{"compound": "Ba2Pt2Au", "space_group": "#71", "method": "ML-r²SCAN", "plasma frequency [eV]": 3.52}
{"compound": "Be2TiO3(O2)", "space_group": "#19", "system": "(0 0 1) surface plane", "method": "ML-r²SCAN", "ionization potential [eV]": 7.35}
{"compound": "Ra2AgSbO6", "space_group": "#87", "method": "ML-r²SCAN", "static dielectric constant": 21.2}
{"compound": "Ba5Ge3HfTa3O18", "space_group": "#12", "method": "ML-r²SCANh", "formation energy [eV per atom]": -2.92}
{"compound": "CaS(100)/YPtSb(100) stack", "method": "ML-r²SCAN+rVV10 with HSE06 band edges", "valence offset (film less substrate) [eV]": -2.92}
{"compound": "CaPt on amorphous HfO2 with 2 O/nm² between them", "method": "ML-r²SCAN", "remark": "a learned potential made the glass", "unrelaxed work of separation [J/m²]": 2.90}
{"compound": "RbCu2VSe2S2", "space_group": "Ama2", "system": "S vacancy, in the growth that favours it most", "method": "ML-r²SCAN with HSE06 band edges", "remark": "further charges may be stable", "formation energy with Fermi level in mid gap [eV]": 1.99}
{"compound": "CsKZnI4", "space_group": "P21/m", "method": "ML-HSE06", "predicted band gap [eV]": 4.20}